These calculated values have been blurred a little, so none is exact.

Modelling Be_Ge or Be_Si at the interface between Si and the Si0.75Ge0.25(001) substrate (1.66×10¹⁴ cm⁻²) (remark: the alloy is an ordered stand-in) with approximate HSE, one finds that the bulk-to-interface segregation energy ΔE_seg (Si0.75Ge0.25 bulk reference) is -0.02 eV.
For Te_Ge or Te_Si at the interface between Si and the Si0.75Ge0.25(001) substrate (0.83×10¹⁴ cm⁻²) (remark: the alloy is an ordered stand-in), the bulk-to-interface segregation energy ΔE_seg (Si0.75Ge0.25 bulk reference) at the approximate r²SCAN level of theory is about 0.0 eV.
We consider substitutional Mg on Ge or Si sites at the Ge/Si(110) interface (1.59×10¹⁴ cm⁻²), for which the approximate r²SCAN ΔE_seg (bulk Si → interface) is about -1.04 eV.
Approximate HSE predicts the ΔE_seg (bulk Ge → interface) for an interstitial Cl atom at the GaAs-on-Ge(110) interface (1.46×10¹⁴ cm⁻²) to be about -0.42 eV.
Method: approximate HSE; property: ΔE_seg (bulk Ge → interface); structure: H as an interstitial at the interface of Ge on Si0.25Ge0.75(001) (1.59×10¹⁴ per cm²) (remark: the alloy is an ordered stand-in); value: about -0.05 eV.
For a system consisting of an interstitial F atom at the Si0.5Ge0.5-on-Ge(001) interface (0.78×10¹⁴ cm⁻²) (remark: the alloy is an ordered stand-in), the approximate r²SCAN bulk-to-interface segregation energy ΔE_seg (Si0.5Ge0.5 bulk reference) is -0.1 eV.
The value we adopt for the approximate r²SCAN bulk-to-interface segregation energy ΔE_seg (GaAs bulk reference) of an interstitial O atom at the GaAs-on-Ge(001) interface (0.78×10¹⁴ cm⁻²) (remark: a nearly equal site gives another shift) is -0.56 eV.
Checked the approximate HSE bulk-to-interface segregation energy ΔE_seg (Si0.5Ge0.5 bulk reference) for an interstitial Li atom at the Si0.5Ge0.5-on-Si(111) interface (1.95×10¹⁴ cm⁻²) (remark: the alloy is an ordered stand-in) and got about -0.01 eV.
Within the approximate HSE approximation, the bulk-to-interface segregation energy ΔE_seg (Al0.25Ga0.75As bulk reference) for substitutional Ge on the Al or Ga site at the Al0.25Ga0.75As/GaAs(001) heterointerface (1.56×10¹⁴ cm⁻²) takes the value about 0.01 eV.
The predicted bulk-to-interface segregation energy ΔE_seg (Si0.75Ge0.25 bulk reference) for the Si0.75Ge0.25/Si(110) heterostructure with an interfacial Ge or Si atom replaced by Sn (0.6×10¹⁴ cm⁻²) (remark: the alloy is an ordered stand-in), using approximate r²SCAN, is 0.02 eV.
Approximate HSE puts the bulk-to-interface segregation energy ΔE_seg (Si0.75Ge0.25 bulk reference) for the Si0.75Ge0.25/Si(110) heterostructure with an interfacial Ge or Si atom replaced by Ga (1.19×10¹⁴ cm⁻²) (remark: the alloy is an ordered stand-in) at -0.01 eV.
Here the ΔE_seg (bulk Ge → interface) for substitutional Zn on Ge or Si sites at the Ge/Si(110) interface (1.59×10¹⁴ cm⁻²) is given by approximate r²SCAN as about 0.1 eV.
[approximate r²SCAN] The bulk-to-interface segregation energy ΔE_seg (In0.5Al0.5P bulk reference) for nitrogen occupying the phosphorus site at the boundary between the In0.5Al0.5P layer and the underlying In0.5Ga0.5P(001) (1.55×10¹⁴ cm⁻²) is about 0.0 eV.
The predicted ΔE_seg (bulk Ge → interface) for the Li interstitial at the interface between the Ge layer and the underlying Si0.25Ge0.75(001) (0.79×10¹⁴ cm⁻²) (remark: the alloy is an ordered stand-in), using approximate r²SCAN, is about -0.06 eV.
Approximate r²SCAN bulk-to-interface segregation energy ΔE_seg (AlAs bulk reference) for substitutional Zn on the Al or Ga site at the AlAs/GaAs(001) heterointerface (1.56×10¹⁴ cm⁻²): -0.3 eV.
